Machine-learning estimates, not calculations

cubic CdTe(110) grown on cubic Ca$_{3}$SnO(110)
functional: estimated r2SCAN+rVV10
W$_{sep}$: 1.37 J/m^2

cubic HoTl(111) grown on α-Al(111)
functional: estimated r2SCAN+rVV10
W$_{sep}$: 1.88 J/m^2

tetragonal VNi$_{3}$(101) grown on fcc Au(111)
functional: estimated r2SCAN+rVV10
W$_{sep}$: 3.64 J/m^2

CsCl-type YbPd(110) grown on cubic Li$_{2}$S(110)
functional: estimated r2SCAN+rVV10
remark: this method failed a lab check: work of separation
W$_{sep}$: 0.92 J/m^2

orthorhombic CrB(010) grown on chalcopyrite MgGeP$_{2}$(001)
functional: estimated r2SCAN+rVV10
remark: this method failed a lab check: work of separation
W$_{sep}$: 3.41 J/m^2

tetragonal TiAl(110) grown on rhombohedral RbSmSe$_{2}$(10-14)
functional: estimated r2SCAN+rVV10
remark: this method failed a lab check: work of separation
W$_{sep}$: 0.98 J/m^2

orthorhombic W$_{2}$C(111) grown on AlB2-type YSi$_{2}$(10-11)
functional: estimated r2SCAN+rVV10
W$_{sep}$: 3.23 J/m^2

Fm-3m VH2(111) on P3112 V6C5(0001)
functional: estimated r2SCAN+rVV10
W$_{sep}$: 4.54 J/m^2

cubic Laves phase YPt$_{2}$(100) grown on orthorhombic CoGe$_{2}$(201)
functional: estimated r2SCAN+rVV10
W$_{sep}$: 2.5 J/m^2

Pt(001)/VSi$_{2}$(0001) (C40 structure) stack
functional: estimated r2SCAN+rVV10
remark: this method has passed no lab check, and failed one on pairs that react
W$_{sep}$: 5.04 J/m^2

orthorhombic Sb$_{2}$S$_{3}$(100) grown on orthorhombic CaZrO$_{3}$(100)
functional: estimated r2SCAN+rVV10
W$_{sep}$: 0.74 J/m^2

F-43m YPtSb(100) on P42/mnm SnO2(110)
functional: estimated r2SCAN+rVV10
W$_{sep}$: 1.89 J/m^2

CuAu(101)/ZnTiO$_{3}$(0001) (ilmenite structure) stack
functional: estimated r2SCAN+rVV10
remark: this method failed a lab check: a work of adhesion's change between two substrates
W$_{sep}$: 1.02 J/m^2

cubic TmMg(100) grown on hexagonal Co(10-11)
functional: estimated r2SCAN+rVV10
W$_{sep}$: 3.35 J/m^2

cubic RbH(110) grown on spinel ZnRh$_{2}$O$_{4}$(110)
functional: estimated r2SCAN+rVV10
W$_{sep}$: 1.99 J/m^2

I4/mmm Dy2O2Te(101) on P42/mnm GeO2(110)
functional: estimated r2SCAN+rVV10
W$_{sep}$: 1.27 J/m^2

Fm-3m HfN(100) on P6222 NbSi2(10-10)
functional: estimated r2SCAN+rVV10
W$_{sep}$: 2.72 J/m^2

Cu(111) on Ta2Si(112) (CuAl2 structure)
functional: estimated r2SCAN+rVV10
remark: this method has passed no lab check, and failed one on pairs that react
W$_{sep}$: 3.53 J/m^2

Rh(111)/HfGeO$_{4}$(001) (scheelite structure) stack
functional: estimated r2SCAN+rVV10
remark: this method failed a lab check: a work of adhesion's change between two substrates
W$_{sep}$: 1.28 J/m^2

α-W(100) grown on tetragonal Zr$_{2}$Si(001)
functional: estimated r2SCAN+rVV10
W$_{sep}$: 5.22 J/m^2

PbFCl-type BaHBr(001) grown on cubic ZnSe$_{2}$(100)
functional: estimated r2SCAN+rVV10
W$_{sep}$: 0.47 J/m^2

TiAl(101)/Si$_{3}$N$_{4}$(10−10) (β-silicon nitride structure) stack
functional: estimated r2SCAN+rVV10
remark: this method failed its lab check
W$_{sep}$: 3.05 J/m^2

cubic V$_{3}$Ge(110) grown on rhombohedral CsICl$_{2}$(11-20)
functional: estimated r2SCAN+rVV10
remark: this method failed a lab check: work of separation
W$_{sep}$: 2.19 J/m^2

tetragonal InGaAs$_{2}$(001) [zincblende (100)] grown on monoclinic Ba$_{2}$ZnO$_{3}$(001)
functional: estimated r2SCAN+rVV10
W$_{sep}$: 1.23 J/m^2

I4/mcm Mo2B(001) on P63mc MoN(10-10)
functional: estimated r2SCAN+rVV10
W$_{sep}$: 5.05 J/m^2

hexagonal YB$_{2}$(10-11) grown on cubic CdS(110)
functional: estimated r2SCAN+rVV10
remark: this method failed a lab check: work of separation
W$_{sep}$: 1.76 J/m^2

P63/mmc Ru(0001) on Fm-3m LaBi(100)
functional: estimated r2SCAN+rVV10
W$_{sep}$: 2.35 J/m^2

cubic AuZn(100) grown on L21 Co$_{2}$FeAl(100)
functional: estimated r2SCAN+rVV10
W$_{sep}$: 3.81 J/m^2

face-centered cubic Ag(111) grown on rhombohedral GaF$_{3}$(01-12)
functional: estimated r2SCAN+rVV10
remark: this method failed a lab check: work of separation
W$_{sep}$: 0.55 J/m^2

Tl(0001)/YVO$_{4}$(110) (zircon structure) stack
functional: estimated r2SCAN+rVV10
remark: this method failed a lab check: a work of adhesion's change between two substrates
W$_{sep}$: 0.47 J/m^2

cubic AlAs(110) grown on rhombohedral CdCN$_{2}$(11-20)
functional: estimated r2SCAN+rVV10
W$_{sep}$: 1.42 J/m^2

TiAl(101)/KCl(001) (rock salt structure) stack
functional: estimated r2SCAN+rVV10
remark: this method failed a lab check: a work of adhesion's change between two substrates
W$_{sep}$: 0.4 J/m^2